# Approximate values from a learned model

| Compound | Theory | Remark | n-type barrier height [eV] |
|---|---|---|---|
| MoTe₂ monolayer on a Tl (101̄0) electrode | ML-r²SCAN+rVV10 with HSE06 band edges | this method failed a lab check | 0.37 |
| h-BN monolayer on an Ir (110) electrode | ML-r²SCAN+rVV10 with HSE06 band edges | this method failed a lab check | 2.42 |